Q: What does ML-r²SCAN+rVV10 give for In6Te7 (P2_1/m)?
A: The plasma frequency is 0.36 eV.

Q: What does an ML model of the study of a defect (r²SCAN, against HSE06's band edges) give for Nb on Hf's site in HfO2 (Pbca) (remark: further charges may be stable)?
A: The defect's formation energy in mid-gap, under the growth that favours it is 0.36 eV.

Task: estimate the ML-r²SCAN+rVV10 with HSE06 band edges result for a Li atom occupying a Mg lattice site in ordered Mg0.5Zn0.5Se (Cm) (in the growth that favours it most) (remark: further charges may be stable).
Answer: formation energy with Fermi level in mid gap 0.07 eV

Q: What does ML-DFT-r2SCAN give for the (010) surface plane of HfMo4Nb (Cmmm)?
A: The adsorption energy of H by r2SCAN is -0.97 eV.

Q: What does ML-HSE06 on a learned potential's paths give for O vacancy (Vac_{O}) diffusion in Ba2CuO6Te (I4/mmm) (ion charge: -2, path: the easiest)?
A: The migration barrier is 0.77 eV.

Q: What does ML-r²SCAN+rVV10 give for the (010) surface of Ga2Se3 (Cc) (from the bulk band edges)?
A: The ionization potential is 5.67 eV.

Task: estimate the ML-DFT-r2SCAN result for Ag5Zn (P4/mmm).
Answer: shear modulus 25.7 GPa

Task: estimate the ML-DFT-r2SCAN result for KNaTiO3 (Pna21) (at 300 K).
Answer: isotopically pure lattice thermal conductivity 2.10 W/(m K)

Q: What does ML-DFT-r2SCAN give for CoCu2Ni9 (P4/mmm)?
A: The bulk modulus is 210 GPa.

Q: What does ML-r²SCAN+rVV10 give for double-layer VSiTe3 (remark: this method failed a lab check)?
A: The work of separation is 0.290 J/m².

Q: What does ML-r²SCAN+rVV10 give for amorphous B70Y13Si12Zn5 oxide (remark: a learned potential made the glass)?
A: The density is 2.73 g/cm³.

Task: estimate the ML-r²SCAN+rVV10 with HSE06 band edges result for a film of β-YSF(10-10) on hexagonal SrAgP(10-14), lattice match 2.
Answer: valence offset (film less substrate) -3.10 eV

Task: estimate the ML-r²SCAN+rVV10 result for C4H14B5NO11 (P-1).
Answer: hole mass 19.8 m_e

Task: estimate the ML-DFT-r2SCAN result for amorphous (La2O3)0.37(ZrO2)0.384(HfO2)0.247 (remark: a learned potential made the glass).
Answer: static dielectric constant 24.2

Task: estimate the ML-DFT-r2SCAN result for MoO6Ra2Sr (I4/m).
Answer: mean electron effective mass 0.90 electron masses

Task: estimate the ML-r²SCAN+U result for BaO5PtSc2 (Pmn2_1).
Answer: formation energy -3.00 eV per atom

Q: What does ML-HSE06+SOC give for an In0.4375Ga0.5625P/Si heterostructure, pseudomorphic on Si(001) (remark: this method failed a lab check)?
A: The electron barrier from the first layer into the second is -0.39 eV.

Q: What does ML-RPBE give for the (20-21) surface plane of AlCu (P6_3/mmc)?
A: The adsorption energy of CO by RPBE is -0.43 eV.

Q: What does ML-r²SCAN+rVV10 give for the (110) surface of Cs2MgZnP2 (Ibam)?
A: The ionization potential is 1.82 eV.

Q: What does ML-r²SCAN with HSE06 band edges give for F on O's site in LiAlSi2O6 (C2/c) (in the growth that favours it most) (remark: further charges may be stable)?
A: The formation energy with Fermi level in mid gap is 0.42 eV.

Q: What does ML-r²SCAN+rVV10 give for amorphous Hf66Si21Al13 oxynitride with 35% N (remark: a learned potential made the glass)?
A: The density is 7.81 g/cm³.

Q: What does ML-r²SCAN+rVV10 give for Hf3H5CuIN3S (P21/c)?
A: The bulk modulus is 43.3 GPa.

Task: estimate the ML-HSE06+SOC result for a GaSb/In0.6875Ga0.3125As0.4375Sb0.5625 heterostructure, pseudomorphic on GaSb(110) (remark: this method failed a lab check).
Answer: hole barrier from the first layer into the second 0.12 eV

Q: What does ML-DFT-r2SCAN give for BaEr2NiO5 (P-4m2) (remark: without LO-TO splitting)?
A: The highest zone-center phonon frequency is 691 cm⁻¹.